# Surrogate-model predictions for materials that may not exist (not first-principles results)

With ML-r2SCAN+rVV10, we obtain for BL PCl3 (SG #151) (remark: this method failed a lab check) a work of separation of 0.152 J m-2.